Estimates for ideal, clean interfaces

crystal & functional & remark & work of separation W$_{sep}$ [J m⁻²] \\
\hline
Sn(100)/V$_{2}$AlC(0001) & surrogate r²SCAN+rVV10 & - & 3.27 \\
Mg(10$\bar{1}$0)/Th$_{3}$Sb$_{4}$(110) & surrogate r²SCAN+rVV10 & this method failed a lab check: work of separation & 1.24 \\
Pm-3m ZrRu(100) on P4/mbm RbAlF4(111) & surrogate r²SCAN+rVV10 & this method failed a lab check: work of separation & 1.11 \\
P63/mmc Hf(10-10) on Fm-3m SnTe(110) & surrogate r²SCAN+rVV10 & this method failed a lab check: work of separation & 2.17 \\
HfSi(210)/CrB(111) & surrogate r²SCAN+rVV10 & - & 3.34 \\
MgB$_{2}$(10$\bar{1}$0)/KAuO$_{2}$(001) & surrogate r²SCAN+rVV10 & this method failed a lab check: work of separation & 0.45 \\
Cu$_{3}$Al(100)/NiGe(011) & surrogate r²SCAN+rVV10 & - & 2.46 \\
TaSi$_{2}$(0001)/AgLaOS(102) & surrogate r²SCAN+rVV10 & this method failed a lab check: work of separation & 1.63 \\
BaNb$_{7}$O$_{9}$(001)/Li$_{2}$PdO$_{2}$(011) & surrogate r²SCAN+rVV10 & this method failed a lab check: work of separation & 1.08 \\
P6/mmm TaB2(0001) on P63/mmc K3Bi(10-10) & surrogate r²SCAN+rVV10 & this method failed a lab check: work of separation & 0.9 \\
PrB$_{6}$(111)/CaNb$_{2}$O$_{4}$(010) & surrogate r²SCAN+rVV10 & this method failed a lab check: work of separation & 1.35 \\
MoSi$_{2}$(001)/PdSb$_{2}$(100) & surrogate r²SCAN+rVV10 & - & 1.78 \\